Predictions of a model fitted to DFT for possibly hypothetical materials

When the (110) surface of Al15 B2 Mo1 Pt9 [P21] is calculated with ML-RPBE, the E_ad of H using RPBE is -0.4 eV.
When the (110) surface of Cd1 F6 Mg2 [P42/mnm] is calculated with ML-r²SCAN, the r2SCAN E_ad(CO) is -0.6 eV.
We ran ML-RPBE on the (111) surface of N6 Sc5 Ti1 [C2/m] and found that its E_ad of H using RPBE is -0.3 eV.
We ran ML-RPBE on the (0001) surface of ordered Hf0.5Ti0.5Zn2Ge2 [P321] and found that its E_ad of O using RPBE is 0.3 eV.
We ran ML-r²SCAN on the (0001) surface of Ge1 Rh3 U2 [P63/mmc] and found that its r2SCAN E_ad(COOH) is -1.8 eV.
When the (210) surface of ZrTiAs [Pnma] is calculated with ML-r²SCAN, the E_ad of F using r²SCAN is -2.9 eV.
We ran an ML model of the study of adsorption in HSE06 (starting from r2SCAN's structures) on the (103) surface of Ba4AlBi4 [P42/nmc] and found that its DFT-HSE06 adsorption energy of atomic hydrogen is 0.0 eV.
When the (331) surface of Dy1 Mn2 [Fd-3m] is calculated with an ML model of the study of adsorption in HSE06+D4 (starting from r2SCAN's structures), the energy of adsorption of oxygen from D4-corrected HSE06 is -3.0 eV.
We ran ML-r²SCAN on the (010) surface of Cu3 Sb1 Sn4 [Pmn21] and found that its E_ad of H using r²SCAN is 0.1 eV.
We ran ML-RPBE on the (110) surface of Au5 B2 Ir2 Pm3 Sc1 [Cmce] and found that its CO adsorption energy (RPBE) is -1.3 eV.
When the (010) surface of Pd1 S4 Y5 [C2/m] is calculated with ML-RPBE, the E_ad of H using RPBE is -0.5 eV.
We ran ML-r²SCAN on the (210) surface of Al9 Mo3 Ru12 Tb1 [Pnma] and found that its r2SCAN E_ad(CO) is -2.4 eV.
We ran ML-RPBE on the (102) surface of Ag2HgSiS4 [I-42m] and found that its E_ad of N using RPBE is 1.8 eV.
When the (10-11) surface of Ca1 Ni1 Zr1 [P-62m] is calculated with ML-BEEF-vdW, on RPBE's structures, the E_ads(H) from BEEF-vdW is -0.8 eV.
We ran an ML model of the study of adsorption in HSE06+D4 (starting from r2SCAN+rVV10's structures) on the (010) surface of V3NiB5 [Cmcm] and found that its energy of adsorption of oxygen from D4-corrected HSE06 is -0.3 eV.
We ran an ML model of the study of adsorption in HSE06 (starting from r2SCAN+rVV10's structures) on the (001) surface of Ag3 In1 Zn4 [P4/mmm] and found that its adsorption energy E_ads of CO calculated with the HSE06 hybrid functional is 0.0 eV.